ML estimates for possibly hypothetical materials (not calculations)

Mg5Ni3O8 [R-3m, No. 166] by ML-r²SCAN -> high-frequency dielectric constant ε_∞ (r2SCAN) 3.81
KTi6Fe3O17 [P21/m, No. 11] by ML-r2SCAN+U -> hole effective mass 11.6 mₑ